README: all listed values are machine-learned estimates of what the stated method would give and should not be cited as calculations or measurements. Some random noise has been added.

The estimated r²SCAN functional places the interfacial dopant segregation energy for CoSi2 (fluorite type) on Si(110) with Ni at an interstitial site at the interface (remark: an idealized interface) at -1.11 eV.
Density functional theory with estimated r²SCAN puts the interfacial segregation energy for one B atom in place of a host Ge atom located at the Ge(110)/Sc (hcp) boundary (remark: an idealized interface) at -0.47 eV.
The value we adopt for the estimated r²SCAN interface segregation energy (lowest-energy interface site minus semiconductor bulk site) of a single Cu interstitial located at the Si(110)/Ti3Rh5 (relaxed from COD 1523696) boundary (remark: an idealized interface) is about -1.94 eV.
System: the Hf2Ga (relaxed from COD 1524524)/SiGe(001) heterointerface hosting substitutional Mg (remark: an idealized interface); functional: estimated r²SCAN; minimum segregation energy (interface minus semiconductor interior, at the most favourable site): about -2.7 eV.
For the segregation energy (best interface site versus semiconductor bulk, negative values favour pile-up) for the Sn-on-Si substitution at an interface site in the V3Ge (relaxed from COD 1538974)/SiGe(110) stack (remark: an idealized interface), the estimated r²SCAN value is 0.1 eV.
Our estimated r²SCAN estimate of the segregation energy (best interface site versus semiconductor bulk, negative values favour pile-up) for the Cu interstitial at the Si(001) face beneath a layer of Gd (remark: an idealized interface) is -0.8 eV.
For an extra Co atom between lattice sites where Zr5Ge3 meets Si(110) (remark: an idealized interface), estimated r²SCAN gives the interfacial segregation energy as -1.8 eV.
In estimated r²SCAN, the segregation energy (negative when the best interface site is more stable than a site inside the semiconductor) associated with the Ir2Si (Co2Si type)/Ge(001) heterointerface hosting Bi on a host lattice site (remark: an idealized interface) is -1.5 eV.
What does estimated r²SCAN give for the interface segregation energy of Ga on a host lattice site at the interface between Ni2Ge (Co2Si type) and Ge(001) (remark: an idealized interface)? about -0.48 eV.
Using estimated r²SCAN, we find that the best-site segregation energy for a single Ti interstitial at an interface site in the Tl/SiGe(110) stack (remark: an idealized interface) is -1.3 eV.
Q: What is the estimated r²SCAN segregation energy (final minus initial energy as the dopant leaves the semiconductor interior for the best interface site) for an extra O atom between lattice sites at the buried interface of YSb-covered Ge(001) (remark: an idealized interface)? A: -2.28 eV.
For the segregation energy (minimum dopant energy over interface sites minus its energy within the semiconductor) of one Pt atom in an interstitial position at the plane of contact between AuCu3 (relaxed from COD 9013496) and Si(001) (remark: an idealized interface), estimated r²SCAN yields -1.6 eV.
The value we adopt for the estimated r²SCAN segregation energy (best interface site versus semiconductor bulk, negative values favour pile-up) of substitutional B on the Si site at the buried interface of amorphous Nb0.9Ti0.1O2.45-covered SiGe(001) (remark: an idealized interface; a learned potential made the glass) is -0.5 eV.
Entry for the VGe2/SiGe(110) heterointerface hosting Sn at a site normally held by Si (remark: an idealized interface): estimated r²SCAN dopant segregation energy (best interface site relative to the semiconductor interior, negative if the interface is preferred) = 0.33 eV.
Method: estimated r²SCAN; property: best-site segregation energy (interface minus semiconductor interior); structure: substitutional Mg at an interface site in the V3Pt/Si(111) stack (remark: an idealized interface); value: about -2.0 eV.
